Machine-learning estimates, not calculations

formula & functional & remark & interface separation energy [J/m^2] \\
\hline
face-centered cubic Al(110)/hexagonal CaIn$_{2}$P$_{2}$(0001) & ML-predicted r2SCAN+rVV10 & this method failed a lab check: work of separation & 1.58 \\
cubic Pd$_{3}$Sn(111)/inverse perovskite Ti$_{3}$AlN(111) & ML-predicted r2SCAN+rVV10 & - & 4.13 \\
orthorhombic RuSb$_{2}$(010)/cubic PbTe(110) & ML-predicted r2SCAN+rVV10 & - & 0.73 \\
tetragonal ZrSiSe(001)/hexagonal NiAs(10$\bar{1}$0) & ML-predicted r2SCAN+rVV10 & - & 0.51 \\